Approximate values from a learned model for known or invented materials (not first-principles results)

Compound; Theory; Remark; Result
Al0.375Ga0.625As/Ge on AlAs0.8125P0.1875(001); ML-HSE06+SOC; this method failed a lab check; valence band offset Ev(Al0.375Ga0.625As) − Ev(Ge) -0.84 eV
In0.25Ga0.75Sb/InAs0.375P0.625 heterojunction on GaSb(110); ML-HSE06+SOC; this method failed a lab check; valence band offset Ev(In0.25Ga0.75Sb) − Ev(InAs0.375P0.625) 0.86 eV